Read every value below as a machine-learned estimate of what the stated method would give, not as a calculation or measurement. Some random noise has been added.

Our ML-predicted HSE06 hybrid DFT estimate of the binding energy (positive if they attract) (between neutral defects) for a La-for-Ge substitution complexed with a Co-for-Si substitution in zinc-blende SiGe (an ordered alloy) is about 1.72 eV.
Result for B on a lattice site next to Cd on a lattice site (B_Ge–Cd_Ge) in Ge, ML-predicted HSE06 hybrid DFT level, binding energy (positive if they attract) (between neutral defects): 0.4 eV.
Modelling the complex formed by ruthenium on a lattice site and hydrogen at an interstitial site in diamond-cubic germanium (Fd-3m) with ML-predicted HSE06 hybrid DFT, one finds that the E_bind (energy cost of separating the pair) for neutral pair from neutral constituents is 1.8 eV.
We report the ML-predicted HSE06 hybrid DFT interstitial-to-cluster binding energy for the Te2V cluster in diamond-cubic Ge after capturing interstitial Cr (remark: all defects neutral) as 2.2 eV.
For the (Si_Ge–Bi_Ge) defect complex in diamond-cubic Ge, the binding energy Eb for neutral pair from neutral constituents (isolated defects minus complex) at the ML-predicted HSE06 hybrid DFT level of theory is about 0.4 eV.
Modelling O on Ge's site next to Re on Ge's site in diamond-cubic Ge (Fd-3m) with ML-predicted HSE06 hybrid DFT, one finds that the binding energy (positive if they attract) (between neutral defects) is about 2.0 eV.
Within the ML-predicted HSE06 hybrid DFT approximation, the binding energy Eb for neutral defects (energy cost of separating the pair) for a defect pair of a substitutional vanadium atom and a substitutional Mg atom in diamond cubic silicon (No. 227) takes the value 2.2 eV.
We consider Hf on Si's site next to Ta on Si's site in diamond cubic Si (Fd-3m), for which the ML-predicted HSE06 hybrid DFT complex binding energy (neutral pair from neutral constituents, energy released on pairing) is 2.1 eV.
The binding energy of the complex (energy cost of separating the pair) for neutral defects that ML-predicted HSE06 hybrid DFT assigns to the Fe$_{\mathrm{i}}$-Br$_{\mathrm{Ge}}$ associate in α-Ge is 2.3 eV.
[ML-predicted HSE06 hybrid DFT] The interstitial detachment energy (cost of moving the added interstitial far from the cluster, all species neutral) for the defect in diamond cubic Si (Fd-3m) made by adding one N atom in an interstitial position to a vacancy decorated with four Ge on adjacent substitutional sites is about 3.33 eV.
For the Zr_Si-Mg_Si complex in diamond cubic Si, we find the ML-predicted HSE06 hybrid DFT pairing energy for neutral defects (energy cost of separating the pair) to be about 1.79 eV.
For the B3V cluster in diamond cubic Si with a single Na interstitial attached, ML-predicted HSE06 hybrid DFT gives the attachment energy (one extra neutral interstitial joining a neutral cluster, positive if bound) as about 3.51 eV.
Using ML-predicted HSE06 hybrid DFT, we find that the pairing energy for neutral pair from neutral constituents (energy released on pairing) for the complex formed by a Zn atom occupying a Ge lattice site and the Ag interstitial (Zn_Ge–Agᵢ) in zinc blende GeSi (F-43m, cubic, ordered alloy) is 1.50 eV.
For the stepwise interstitial binding energy of the defect in diamond-cubic Ge (Fd-3m) made by adding interstitial Ru to a vacant site bordered by three P in substitutional positions (remark: all defects neutral), ML-predicted HSE06 hybrid DFT yields 3.7 eV.
The value we adopt for the ML-predicted HSE06 hybrid DFT binding energy of the complex (neutral pair from neutral constituents, positive if bound) of an O–Sr defect pair (O_i–Sr_Si) in elemental silicon-I is 1.48 eV.
With the ML-predicted HSE06 hybrid DFT functional, the sequential binding energy (energy with which the preformed neutral cluster holds one further neutral interstitial) for the Co_i defect attached to a complex of one vacancy and three Be on adjoining lattice sites in Ge works out to about 2.1 eV.
